Q: What does ML-r2SCAN+rVV10 give for Sn13Te10S3 (space group R3, #146)?
A: The Young's modulus is 45.4 GPa.

Q: What does ML-r2SCAN+rVV10 give for K2Si7As6 (space group P21/m)?
A: The Young's modulus is 45.3 GPa.

Q: What does ML-r²SCAN give for SrPdP2O7 (space group Imma, #74)?
A: The Young's modulus is 84 GPa.

Q: What does ML-r2SCAN+rVV10 give for Li2CdGa2Sn2I10 (space group Pnma)?
A: The Young's modulus is 20.9 GPa.

Q: What does ML-r2SCAN+rVV10 give for IrSbSeS2 (space group C2/m, #12)?
A: The Young's modulus is 83 GPa.

Q: What does ML-r2SCAN+rVV10 give for CePu3N4 (space group P4/mmm, #123)?
A: The Young's modulus is 215 GPa.

Task: estimate the ML-r²SCAN result for NiTm2O4 (space group Fd-3m, #227).
Answer: Young's modulus 149 GPa

Task: estimate the ML-r²SCAN result for Ba2V3Bi2O8 (space group P-3, #147).
Answer: Young's modulus 74 GPa

Q: What does ML-r2SCAN+rVV10 give for Rb3SeS2 (space group P-3m1)?
A: The Young's modulus is 21.2 GPa.

Q: What does ML-r²SCAN give for MgAgAu2Zn2 (space group P-3m1, #164)?
A: The Young's modulus is 87 GPa.

Q: What does ML-r²SCAN give for La2RhIn (space group Cmcm, #63)?
A: The Young's modulus is 49.6 GPa.

Q: What does ML-r²SCAN give for Al2In4Ru18Pt3 (space group P-62m, #189)?
A: The Young's modulus is 247 GPa.